orthorhombic BaHgSe$_2$ (Pmc2$_1$), rubidium substitutional on barium / ML-DD-RSH-CAM (remark: further charges may be stable) / (0/+) CTL above the VBM: 0.21 eV
monoclinic antimony sulfide (P2$_1$/c) / ML-r2SCAN and r2SCAN+rVV10 / static k value: 14.5